Properties predicted by machine learning for real and hypothetical materials:

Calculations on a-Pt77N17Ti6 with ML-r2SCAN (remark: a learned potential made the glass) yield an energy of formation from the elements of -0.15 eV/atom.